## cesium indium oxide CsInO2 (C2/c), T/K = 300
ML-r2SCAN meta-GGA results
phonon thermal conductivity of the isotopically pure crystal: 1.61 W m-1 K-1

## potassium silver bromide KAg5Br6 (P3m1)
ML-HSE06 hybrid DFT results
estimated energy band gap: 2.42 eV

## lanthanum manganese oxide LaMn2O5 (Pm)
ML-r2SCAN+U and HSE06 results
εs: 16.7

## Si20Y9.8Ta6.5O49N14.6 glass
an ML model of a learned potential results
specific mass: 4.43 g/cm3

## amorphous SiO2/HfO2 with an oxide layer of 75% Cs and 25% Ta
ML-r2SCAN meta-GGA results
remark: a learned potential made the glass; this method failed a lab check; the HfO2 is largely crystalline
Vth change: -1.679 V

## ordered Cs0.125K0.875MgI3 (R-3)
ML-r2SCAN+U+rVV10 results
remark: without LO-TO splitting
highest Γ-point phonon frequency: 254 cm⁻¹

## silicon yttrium titanium oxide glass (Si0.72Y0.17Ti0.11O1.915)
an ML model of a learned potential results
specific mass: 2.76 g/cm3

## Pnna GeAsSe(001) on Fm-3m Li2Te(110)
ML-r2SCAN+rVV10 with HSE06 band edges results
valence band lineup (GeAsSe measured from Li2Te): -0.78 eV

## intermetallic LaRu2Zr3 (Cmcm)
ML-r2SCAN meta-GGA results
plasma energy ħω_p: 3.06 eV

## intermetallic BaY2In3 (P4/mmm)
ML-r2SCAN meta-GGA results
K0: 45.0 GPa

## Zr4V3Co5Pd13W (C2/m)
ML-r2SCAN meta-GGA results
plasma energy ħω_p: 2.25 eV

## lithium cobalt vanadium oxide LiCo2VO6 (Cmc2_1)
ML-r2SCAN+U results
shear modulus: 66 GPa

## MnPt6S9 (C2/m), Mn and Pt on each other's sites, charge: 0
ML-r2SCAN+rVV10 results
close anti-site pair energy: 0.15 eV

## Zn8Ni3Ag3PdPt (P63mc)
ML-r2SCAN meta-GGA results
ρ(300 K): 8.7 μΩ cm

## amorphous Al57Ga27Ti16 oxide
ML-r2SCAN with HSE06's shift results
remark: a learned potential made the glass; this method failed a lab check
estimated optical band gap Eg from the Tauc plot: 4.40 eV

## strontium lanthanum selenide SrLa2Se4 (Cmcm), (100) face
ML-r2SCAN+rVV10 results
surface formation energy: 0.74 J/m²